Estimated by a model fitted to DFT

Ibam Ba2ZnBi2(010) on Pnma SrY2O4(001) by ML-r²SCAN+rVV10 -> work of separation 0.72 J/m^2
Im-3m Ta(100) on P63/mmc NbSe2(0001) by ML-r²SCAN+rVV10 -> work of separation 2.64 J/m^2
Ta2AlC(0001) [P63/mmc] on LaRu2(110) [Fd-3m] by ML-r²SCAN+rVV10 -> work of separation 4.82 J/m^2
Pnma YCuS2(100) on Pnnm Bi2O2S(011) by ML-r²SCAN+rVV10 -> work of separation 1.02 J/m^2